Compound & Symmetry & System & Method & Result \\
\hline
pyrochlore praseodymium zirconate & - & temperature: 300 K & ML-DFT (r2SCAN) & monoisotopic lattice thermal conductivity 1.91 W/m·K \\
Sr$_{8}$Sb$_{4}$SeS & No. 82 & temperature: 300 K & ML-r²SCAN+rVV10 & monoisotopic lattice thermal conductivity 1.01 W/m·K \\
Ba$_{3}$Si$_{2}$Bi$_{6}$O$_{16}$ & No. 2 & temperature: 300 K & ML-DFT (r2SCAN) & monoisotopic lattice thermal conductivity 0.84 W/m·K \\
La$_{4}$Ti$_{3}$O$_{12}$ & No. 2 & - & ML-DFT (r2SCAN) & r2SCAN-BTE orientationally averaged lattice thermal conductivity at 300 K in the isotopically pure limit 3.08 W/m·K \\
ScHS & No. 194 & - & ML-DFT (r2SCAN) & r2SCAN-BTE orientationally averaged lattice thermal conductivity at 300 K in the isotopically pure limit 19.6 W/m·K \\
ScNbPbSe$_{2}$O$_{9}$ & No. 2 & temperature: 300 K & ML-DFT (r2SCAN) & monoisotopic lattice thermal conductivity 1.31 W/m·K \\
K2NbSi6O15 & P-1 & - & ML-DFT (r2SCAN) & r2SCAN-BTE orientationally averaged lattice thermal conductivity at 300 K in the isotopically pure limit 1.66 W/m·K \\
CuBSe2 & I-42d & at 300 K & ML-DFT (r2SCAN) & monoisotopic lattice thermal conductivity 7.6 W/m·K \\
La2(SeO3)F2 & Pnma & at 300 K & ML-r²SCAN+U & monoisotopic lattice thermal conductivity 2.13 W/m·K \\
TeAt$_{3}$ & No. 12 & temperature: 300 K & ML-DFT (r2SCAN) & monoisotopic lattice thermal conductivity 0.49 W/m·K \\
Sr$_{11}$Si$_{4}$O$_{19}$ & No. 119 & temperature: 300 K & ML-DFT (r2SCAN) & monoisotopic lattice thermal conductivity 0.96 W/m·K \\
CuScSeS & C2/m & - & ML-r²SCAN+rVV10 & r2SCAN-BTE orientationally averaged lattice thermal conductivity at 300 K in the isotopically pure limit 3.3 W/m·K \\